Estimates from a network trained on simulations for real and hypothetical materials.

Within ML-r2SCAN, PdSr₅Ge₄ (space group P4/mmm) is found to have an elastic stiffness C44 of 23.8 GPa.